Crystal	Symmetry	System	Method	Remark	Ionisation energy [eV]
PtCuO3(01-12)	No. 167	-	ML-r2SCAN	-	5.95
W3Al6O16(010)	No. 2	-	ML-r²SCAN+rVV10	-	5.20
CdSiSbGa	P212121	(001) surface	ML-r2SCAN	-	4.64
Ag6MgF8	R-3	(10-10) surface	ML-r2SCAN	-	6.29
LaSc3O6	P-31m	(10-12) surface	ML-r2SCAN	-	5.82
GaFe2Rb3O6(100)	No. 17	-	ML-r2SCAN	-	3.43
SnSr3O4(01-15)	No. 160	-	ML-r2SCAN	-	3.44
Rb3DyNb2O8	P-3m1	(0001) surface	ML-r²SCAN+rVV10	4f levels left out	6.27
GaHgKP2(100)	No. 62	-	ML-r²SCAN+rVV10	-	3.39
MgCaSe2(11-20)	No. 160	-	ML-r2SCAN	-	5.21
Sn2MgBaSe6(20-1)	No. 12	-	ML-r2SCAN	-	5.67
Bi12GeS20(211)	No. 197	-	ML-r2SCAN	-	5.51
FeV2O6	C2/c	(10-1) surface	ML-r²SCAN+U+rVV10	-	6.54
Sr2MgH3F3	P-3m1	(0001) surface	ML-r²SCAN+rVV10	-	5.27
Al4MgP4Se(0001)	No. 160	-	ML-r²SCAN+rVV10	-	5.46
GaBN2(11-20)	No. 160	-	ML-r2SCAN	-	5.62
SnAl2O4	Fd-3m	(100) surface	ML-PBEsol	-	5.04
Ga4Sr7RaP4O24(10-11)	No. 156	-	ML-r2SCAN	-	5.13
Ca6VGaO10	Fmm2	(011) surface	ML-r2SCAN	-	4.78
Ca2AlO3Br	P4/nmm	(001) surface	ML-r2SCAN	-	7.14
Mg3InN3	Cc	(010) surface	ML-r2SCAN	-	4.32
PdBrCl(10-11)	No. 166	-	ML-r²SCAN+rVV10	-	6.41
Al2ZnS4(100)	No. 62	-	ML-r2SCAN	-	6.74
InClF2(110)	No. 20	-	ML-r2SCAN	-	8.65